Surrogate-model predictions

Compound	Space group	System	Theory	Remark	Result
silicon	-	one C atom in place of a host Si atom immediately neighbouring P at a site normally held by Si	ML-HSE06	-	binding energy of the pair in charge state -1 0.17 eV
TiO2	I41/amd	Se_O bound to a nearest-neighbour O vacancy in charge state +2, anatase	surrogate r2SCAN	-	rate-limiting migration barrier 2.17 eV
α-quartz SiO2	-	Be replacing a Si atom next to an extra, interstitial F atom	ML-predicted HSE06	-	binding energy for Be_Si(0) + F_i(+1) → Be_Si–F_i(+1) 1.8 eV
La2O3	-	mobile interstitial Br [-1], hexagonal	ML-predicted HSE06	-	activation energy for migration 0.86 eV
SiGe, ordered as zinc blende (the real alloy is random)	-	P at a site normally held by Ge paired with the Zn_Si substitutional defect at nearest-neighbour distance	ML-predicted HSE06	shallow levels aren't counted	ε(0/-1) above the valence band maximum 0.07 eV
zinc-blende GaAs	F-43m	As-on-Ga substitution paired with the Na_Ga substitutional defect at nearest-neighbour distance	surrogate HSE06	shallow levels aren't counted	transition level above valence band (-1/-2) 1.34 eV
cubic Sc2O3	Ia-3	Sn substituting for Sc immediately neighbouring one F atom in an interstitial position	ML-estimated HSE06	-	binding energy associated with Sn_Sc(-1) + F_i(-1) → Sn_Sc–F_i(-2) 0.01 eV
antiferrodistortive SrTiO3	-	Mn at a Sr site beside substitutional Cu on the Ti sublattice	estimated HSE06	-	binding energy for Cu_Ti(-2) + Mn_Sr(0) → Cu_Ti–Mn_Sr(-2) 0.24 eV
4H-silicon carbide	-	Zn atom occupying a C lattice site complexed with a vanadium atom occupying a Si lattice site	estimated DFT-HSE06	shallow levels aren't counted	transition level above valence band (0/-1) 1.23 eV
zinc-blende GaSb	F-43m	P on Ga's site next to interstitial Na	ML-estimated HSE06	shallow levels aren't counted	(+1/-1) level measured from the valence band maximum 0.71 eV
zinc-blende InP	F-43m	complex of interstitial Mn and interstitial Mn	surrogate HSE06	-	binding energy (positive if they attract) (Mn_i(0) + Mn_i(0) → Mn_i–Mn_i(0)) 0.63 eV
Nb	Im-3m	vacancy-mediated Cl_Nb (V_Nb partner), bcc	estimated r2SCAN	-	long-range migration barrier 1.09 eV
2H-AlN	-	nitrogen on the aluminum site beside substitutional calcium on the aluminum sublattice	ML-predicted HSE06	-	neutral-state association energy 2.62 eV
monoclinic HfO2	-	I occupying one O site in the first coordination shell of P at a site normally held by Hf	ML-estimated HSE06	-	binding energy (positive if they attract) (between neutral defects) 3.18 eV
CdTe	F-43m	Si migration by the vacancy mechanism, zinc-blende, on Cd's site, paired with a vacancy of Cd, charge 0	estimated HSE06	-	migration energy 2.06 eV
wurtzite ZnO	-	Be at an interstitial site directly beside the Co interstitial	ML-estimated HSE06	-	binding energy of the complex formed via Be_i(+2) + Co_i(+1) + 2 e⁻ → Be_i–Co_i(+1) -0.43 eV
ZnTe	-	interstitial Pt atom in the 0 charge state, zinc-blende	ML-predicted HSE06	-	migration barrier 0.66 eV
wurtzite GaN	-	N_i defect as a nearest neighbour of F at an interstitial site	ML-HSE06	-	reaction energy gain for F_i(+1) + N_i(+1) → F_i–N_i(+2) 1.69 eV
Si2N2O	Cmc21	B_Si substitutional defect and one Sr atom in place of a host Si atom side by side	ML-estimated HSE06	-	pair binding energy for a Fermi level at the valence band's top 1.26 eV
Al2O3	R-3c	-3 state of Ni_Al–V_Al pair, corundum	ML-predicted r2SCAN	-	activation energy for migration 2.32 eV
Hf0.5Zr0.5O2 in hafnia's polar orthorhombic form, with Hf and Zr in alternate (001) planes	-	nearest-neighbor pair of Si substituting for Zr and Fe replacing a Zr atom	ML-HSE06	shallow levels aren't counted	thermodynamic -3/-4 level above the valence band 5.33 eV
InGaZnO4	P2/m	B_Ga-Ti_In pair, an ordered alloy	ML-predicted HSE06	-	Fermi-level-dependent binding energy at the valence band's top -0.2 eV
beta-Si<sub>3</sub>N<sub>4</sub>	P6<sub>3</sub>/m, hexagonal	O-for-N substitution complexed with vanadium at an interstitial site	surrogate HSE06	shallow levels aren't counted	acceptor ionization energy (0/-) 3.92 eV
bixbyite In2O3	-	1NN complex of an extra K atom between lattice sites with the Sr-on-In substitution	ML-estimated HSE06	shallow levels aren't counted	E(+1/0) − E_VBM 0.36 eV